Rough figures, taken from calculations and perturbed at random

approximate HSE06 run on monoclinic ZrO2, F on O's site next to a vacancy of Zr (remark: the host may rearrange around F_O–v_Zr(0); F_O–v_Zr can rearrange into a lower defect) finished: ε(0/-3) − E_V = 1.81 eV
approximate HSE06 run on monoclinic HfO2, C_O-Y_Hf complex finished: binding energy for C_O(-1) + Y_Hf(-1) → C_O–Y_Hf(-2) = -0.76 eV
approximate HSE06 run on crystalline InGaZnO4, with Ga and Zn ordered in rows, Li on Zn's site next to a vacancy of In (remark: Li_Zn–v_In(+1) can rearrange into a lower defect; the host may rearrange around Li_Zn–v_In(+1); a lower state of Li_Zn–v_In(+1) may be missing; Li_Zn–v_In(0) can rearrange into a lower defect; the host may rearrange around Li_Zn–v_In(0); Li_Zn–v_In can rearrange into a lower defect) finished: ε(+1/0) referenced to the valence band edge = 0.27 eV
approximate r2SCAN run on In2O3, Cu in interstitial configuration, q = +2, bixbyite, unpaired electrons: 1 finished: migration enthalpy (in all three dimensions) = 0.47 eV
approximate HSE06 run on wurtzite GaN, Mg at a site normally held by Ga adjacent to Be at an interstitial site finished: binding energy for all-neutral constituents = 3.91 eV
approximate HSE06 run on germanium, complex of C at a Ge site and a Li atom at an interstitial site (remark: the host may rearrange around C_Ge–Li_i(-1); at or just beyond a band edge in HSE06) finished: transition level for +1/-1 relative to the VBM = 0.85 eV
approximate r2SCAN run on Si (space group Fd-3m), In migration by the vacancy mechanism, diamond-cubic, on Si's site, paired with a vacancy of Si, charge -1 (remark: In r2SCAN, at the lowest form, the triplet lies only +0.02 eV from the closed shell before it relaxes, and it has a path only in the smaller cell) finished: long-range migration barrier (in all three dimensions) = 1.81 eV
approximate HSE06 run on wurtzite AlN (space group P63mc), B replacing an Al atom paired with Y at an Al site finished: complex binding energy with E_F at the conduction band's bottom = 0.65 eV
approximate HSE06 run on SnO2, diffusing Li interstitials in charge state +1, rutile finished: migration barrier (along [0 0 1]) = 0.02 eV
approximate HSE06 run on zinc-blende AlAs, diffusing Ti interstitials, q = +1, unpaired electrons: 3 finished: hopping barrier for long-range diffusion (in all three dimensions) = 1.96 eV
approximate HSE06 run on β-Ga2O3 (space group C2/m), Cl_O-Mg_Ga pair finished: binding energy (positive if they attract) (between neutral defects) = 4.07 eV
approximate HSE06 run on orthorhombic Si2N2O, N on O's site next to interstitial H finished: ε(+1/0) above the valence band maximum = 0.34 eV
approximate HSE06 run on zinc-blende GaAs (space group F-43m), O on As's site next to a vacancy of As (remark: O_As–v_As(-2) can rearrange into a lower defect; the host may rearrange around O_As–v_As(-2); O_As–v_As can rearrange into a lower defect; the host may rearrange around O_As(-1); v_As can rearrange into a lower defect) finished: fixed-charge binding energy for O_As(-1) + v_As(-1) → O_As–v_As(-2) = 0.67 eV
approximate HSE06 run on 4H-SiC, substitutional carbon on the silicon sublattice paired with nitrogen substituting for carbon finished: E_B (neutral) = 0.93 eV
approximate HSE06 run on sapphire (Al2O3), nearest-neighbor pair of Ti in place of one Al atom and F in place of one O atom finished: energy released by the reaction F_O(+1) + Ti_Al(-1) → F_O–Ti_Al(0) = 0.43 eV
approximate HSE06 run on anatase TiO2, Nb_Ti-V_Ti pair (remark: the host may rearrange around Nb_Ti–v_Ti(+2); the host may rearrange around v_Ti(0)) finished: binding energy of the complex formed via Nb_Ti(+1) + v_Ti(0) + h⁺ → Nb_Ti–v_Ti(+2) = 0.47 eV
approximate HSE06 run on bulk 2H-MoS2, -1 state of F_i (remark: r2SCAN's barrier changed by -0.11 eV from the smaller supercell to the larger, so it may not be converged in the cell's size) finished: migration energy (within the (0 0 1) plane) = 1.23 eV
approximate r2SCAN run on TiSi2 (space group Fddd), O interstitial, C54 finished: migration enthalpy (along [1 0 0]) = 0.2 eV
approximate HSE06 run on hafnon, HfSiO4, Si replacing a Hf atom paired with Ti in place of one Hf atom finished: -2/-3 level, VBM-referenced = 6.04 eV
approximate HSE06 run on zinc-blende GaP (space group F-43m), missing P atom beside the Ga vacancy (remark: v_Ga can rearrange into a lower defect; v_P can rearrange into a lower defect) finished: binding energy evaluated at the valence band's top = 2.26 eV
approximate HSE06 run on Hf0.5Zr0.5O2 in hafnia's polar orthorhombic form, with Hf and Zr in alternate (001) planes, one N atom in place of a host O atom and Mg on the Hf sublattice side by side finished: binding energy (positive if they attract) (Mg_Hf(-2) + N_O(-1) → Mg_Hf–N_O(-3)) = -0.54 eV
approximate r2SCAN run on fcc Ir, He interstitial finished: rate-limiting migration barrier (in all three dimensions) = 0.36 eV
approximate r2SCAN run on Co (space group P63/mmc), Mo_Co with a neighbouring V_Co, hcp finished: rate-limiting migration barrier (in all three dimensions) = 0.41 eV
approximate r2SCAN run on rhombohedral LiTaO3, Ag on interstitial sites carrying total charge +1 finished: long-range migration barrier (in all three dimensions) = 1.85 eV